Surrogate-model predictions

When Br_O bound to a nearest-neighbour O vacancy [+1] in BeO (wurtzite) is calculated with ML-r2SCAN, the migration barrier is 4.95 eV.
When Ba migration by the interstitial mechanism in HfZrO4 (Pc) (ordered ferroelectric, charge +2) is calculated with estimated HSE06, the migration barrier is 1.98 eV.
We ran ML-estimated r2SCAN on mobile interstitial Mn with charge 0 in HfSiO4 (I41/amd) (zircon-type) and found that its hopping barrier for long-range diffusion is 0.58 eV.
We ran ML-predicted r2SCAN on Re_i [+2] in bixbyite In2O3 and found that its activation energy for migration is 1.73 eV.